Q: What does an ML model of an optimally tuned hybrid with spin-orbit coupling give for Y4TiGe3O14 (Cc)?
A: The predicted band gap is 5.71 eV.

Task: estimate the ML-DD-RSH-CAM with spin-orbit coupling result for O3 Se1 Sr1 (R3m, #160).
Answer: predicted band gap 6.38 eV

Task: estimate the ML-DD-RSH-CAM with spin-orbit coupling result for Bi1 La1 O5 Ru1 (C2/m, #12).
Answer: predicted band gap 2.25 eV

Q: What does ML-hybrid DFT (HSE06) give for Nd3 Ru3 Sb4 (I4̄3d, #220) (remark: 4f levels left out)?
A: The predicted band gap is 0.00 eV.

Q: What does ML-hybrid DFT (HSE06) give for Co1 Cu1 F6 Sr1 (Pnma, #62)?
A: The predicted band gap is 3.36 eV.

Q: What does ML-hybrid DFT (HSE06) give for Hg3 I2 O12 V4 (P1̄, #2)?
A: The predicted band gap is 2.36 eV.

Task: estimate the ML-hybrid DFT (HSE06) result for Gd17ScO27 (P3).
Answer: predicted band gap 5.31 eV

Q: What does ML-hybrid DFT (HSE06) give for Cs2 Ge1 Te3 (P1̄, #2)?
A: The predicted band gap is 1.67 eV.

Q: What does ML-hybrid DFT (HSE06) give for Be1 Ca5 Nb36 O96 (Pm, #6)?
A: The predicted band gap is 3.71 eV.

Q: What does ML-hybrid DFT (HSE06) give for Ag1 Au1 Ba4 (C2/c, #15)?
A: The predicted band gap is 0.00 eV.

Q: What does ML-GW (G₀W₀@r²SCAN) give for Ba8 Se16 Ti3 V1 (P1, #1)?
A: The predicted band gap is 1.25 eV.

Q: What does ML-hybrid DFT (HSE06) give for LiCeH4 (I41/a)?
A: The predicted band gap is 2.81 eV.

Q: What does ML-hybrid DFT (HSE06) give for BaZnGeO4 (Cmcm)?
A: The predicted band gap is 4.09 eV.

Q: What does ML-hybrid DFT (HSE06) give for O6 Sc1 Y1 Zn1 Zr1 (Pmma, #51)?
A: The predicted band gap is 4.76 eV.

Task: estimate the ML-hybrid DFT (HSE06) result for Ge12 N14 O3 (Cm, #8).
Answer: predicted band gap 3.59 eV

Task: estimate the ML-hybrid DFT (HSE06) result for As1 Au5 Mg4 (R3̄m, #166).
Answer: predicted band gap 0.00 eV

Task: estimate the ML-hybrid DFT (HSE06) result for Bi2 Hf2 Ru1 (I4/mmm, #139).
Answer: predicted band gap 0.00 eV

Q: What does ML-hybrid DFT (HSE06) give for Ag3AuIrO4 (P-1)?
A: The predicted band gap is 0.69 eV.

Task: estimate the ML-hybrid DFT (HSE06) result for Li2 Pu1 Sb1 Se4 (P2/m, #10).
Answer: predicted band gap 1.57 eV

Q: What does ML-hybrid DFT (HSE06) give for Ge1 P3 Rb5 (Pnma, #62)?
A: The predicted band gap is 1.51 eV.

Task: estimate the ML-HSE06 with spin-orbit coupling result for Al1 As4 Ge1 Ni1 Sn1 (I4̄, #82).
Answer: predicted band gap 0.00 eV

Q: What does ML-hybrid DFT (HSE06) give for Sc2 Se2 Te1 (R3̄m, #166)?
A: The predicted band gap is 1.16 eV.

Q: What does ML-hybrid DFT (HSE06) give for Ba4 La1 Mn3 O12 (R3̄m, #166)?
A: The predicted band gap is 0.00 eV.

Task: estimate the ML-hybrid DFT (HSE06) result for PuHICl (R3m).
Answer: predicted band gap 3.04 eV

Task: estimate the ML-HSE06 with spin-orbit coupling result for K1 La1 O2 (C2/c, #15).
Answer: predicted band gap 5.03 eV

Q: What does ML-hybrid DFT (HSE06) give for As1 Cl1 Pb1 S2 (P4/nmm, #129)?
A: The predicted band gap is 1.36 eV.

Q: What does ML-hybrid DFT (HSE06) give for Al5Ga15As16P4 (C2/c)?
A: The predicted band gap is 1.68 eV.

Task: estimate the ML-hybrid DFT (HSE06) result for Ir1 O6 Si2 (C2/m, #12).
Answer: predicted band gap 1.51 eV

Q: What does ML-hybrid DFT (HSE06) give for K2 S3 Ti1 (C2/c, #15)?
A: The predicted band gap is 2.10 eV.

Task: estimate the ML-hybrid DFT (HSE06) result for C18H12Se2O6 (P-1).
Answer: predicted band gap 3.14 eV

Task: estimate the ML-hybrid DFT (HSE06) result for Ge11 Nb3 Y9 Zn3 (I4̄2m, #121).
Answer: predicted band gap 0.00 eV

Task: estimate the ML-hybrid DFT (HSE06) result for Ga6 Mo1 O12 (R3̄, #148).
Answer: predicted band gap 3.70 eV